Calculated results with some random noise added

1. AlN (aluminum nitride), substitutional germanium impurity at the aluminum site paired with a substitutional germanium impurity at the aluminum site: approximate HSE06 hybrid DFT (remark: the host may rearrange around Ge_Al–Ge_Al(-2)) association energy (Ge_Al (q = -1) + Ge_Al (q = -1) -> (Ge_Al-Ge_Al) (q = -2), isolated defects minus complex) -0.02 eV